Approximate values: calculated results with some random noise added.

Note on vacancy-assisted diffusion of substitutional Pd on Rh sites in fcc rhodium metal: E_bind of the vacancy-impurity complex (attractive if > 0) with approximate r²SCAN is 0.1 eV.
What does approximate r²SCAN give for the E_bind of the vacancy-impurity complex (attractive if > 0) of vacancy-assisted diffusion of substitutional Ge on Ir sites in fcc iridium? 0.32 eV.
The approximate r²SCAN E_bind of the vacancy-impurity complex (attractive if > 0) for vacancy-assisted diffusion of substitutional Ti on Ag sites in fcc elemental silver is 0.0 eV.
Evaluating the E_bind of the vacancy-impurity complex (attractive if > 0) for Ag migration by the vacancy mechanism in Ni (Fm-3m, fcc, on Ni's site, paired with a vacancy of Ni) with approximate r²SCAN gives 0.3 eV.
For vacancy-assisted diffusion of substitutional Sn on Rh sites in fcc rhodium metal, we find the approximate r²SCAN E_bind of the vacancy-impurity complex (attractive if > 0) to be about 0.27 eV.
For vacancy-assisted diffusion of substitutional Sn on Nb sites in bcc niobium metal, we find the approximate r²SCAN E_bind of the vacancy-impurity complex (attractive if > 0) to be 0.4 eV.
The approximate r²SCAN prediction for the E_bind of the vacancy-impurity complex (attractive if > 0) of vacancy-assisted diffusion of substitutional W on Rh sites in fcc rhodium metal is about -0.1 eV.
Turning to vacancy-assisted diffusion of substitutional Ag on Mo sites in bcc molybdenum, the approximate r²SCAN E_bind of the vacancy-impurity complex (attractive if > 0) amounts to about 0.53 eV.
What does approximate r²SCAN give for the E_bind of the vacancy-impurity complex (attractive if > 0) of vacancy-assisted diffusion of substitutional Mo on Rh sites in fcc rhodium metal? about -0.1 eV.
The E_bind of the vacancy-impurity complex (attractive if > 0) that approximate r²SCAN assigns to vacancy-assisted diffusion of substitutional Ru on Ni sites in fcc nickel is 0.08 eV.
